Rough figures, taken from calculations and perturbed at random

Q: What does approximate hybrid DFT (HSE06) give for a nearest-neighbor Al_Ti–H_i pair in tetragonal strontium titanate in I4/mcm, tetragonal (remark: sensitive to the host's soft mode; the perfect host can distort, which the reference lacks)?
A: The transition level above valence band (+1/0) is 0.06 eV.

Q: What does approximate hybrid DFT (HSE06) give for a nearest-neighbor Al_Si–V_N pair in sinoite (disilicon dinitride oxide) (remark: Al_Si–v_N(+2) can rearrange into a lower defect; Al_Si–v_N can rearrange into a lower defect)?
A: The transition level above valence band (+2/0) is 0.65 eV.

Task: estimate the approximate hybrid DFT (HSE06) result for a nearest-neighbor C_N–Hf_Al pair in AlN (aluminum nitride).
Answer: binding energy (positive if they attract) (C_N(-1) + Hf_Al(0) → C_N–Hf_Al(-1)) 0.46 eV

Task: estimate the approximate hybrid DFT (HSE06) result for As on Ga's site next to a vacancy of Ga in zinc-blende GaAs in F-43m (remark: As_Ga–v_Ga can rearrange into a lower defect).
Answer: transition level above valence band (-1/-2) 1.64 eV

Q: What does approximate hybrid DFT (HSE06) give for Pt on Si's site next to interstitial Na in diamond cubic Si in Fd-3m?
A: The binding energy (positive if they attract) (Pt_Si(0) + Na_i(+1) → Pt_Si–Na_i(+1)) is 0.45 eV.

Task: estimate the approximate hybrid DFT (HSE06) result for F on O's site next to Zr on Hf's site in monoclinic HfO2 in P21/c.
Answer: transition level below conduction band (0/-1) 0.4 eV

Task: estimate the approximate hybrid DFT (HSE06) result for C on O's site next to Zn on Al's site in α-Al2O3 in R-3c.
Answer: binding energy (positive if they attract) (between neutral defects) 2.7 eV

Task: estimate the approximate hybrid DFT (HSE06) result for Zn on Ga's site next to a vacancy of Ga in wurtzite GaN in P63mc (remark: Zn_Ga–v_Ga(0) can rearrange into a lower defect; the host may rearrange around Zn_Ga–v_Ga(0); Zn_Ga–v_Ga can rearrange into a lower defect).
Answer: transition level above valence band (0/-1) 1.39 eV